Machine-learning estimates, not calculations

surrogate HSE06 gives interstitial F next to interstitial N in HfO2 (space group Pca21) (remark: shallow levels aren't counted) a transition level for +2/+1 relative to the VBM of 1.56 eV.
surrogate HSE06 predicts that the first-neighbour pair formed by an extra O atom between lattice sites and Sn occupying one C site in β-SiC (remark: shallow levels aren't counted) has a +2/+1 level, VBM-referenced of 0.7 eV.
ML-estimated HSE06 predicts that substitutional Sn on the Al site next to C occupying one O site in α-Al2O3 (space group R-3c) (remark: shallow levels aren't counted) has a position of the 0/-1 level above the VBM of 4.45 eV.